A fitted model's guesses (not first-principles results).

Formula & Symmetry & Method & Heat of formation [eV per atom] \\
\hline
ScWAsO6 & Pna21 & ML-r2SCAN+rVV10 & -2.45 \\
orthorhombic Ge$_{8}$H$_{9}$ClO$_{2}$ & Pnma & ML-r2SCAN+rVV10 & -0.27 \\
tetragonal HfBiSb & P4/nmm & ML-r2SCAN+rVV10 & -0.30 \\
triclinic Y$_{4}$HfTiNb$_{2}$O$_{6}$N$_{6}$ & P1 & ML-r2SCAN & -2.62 \\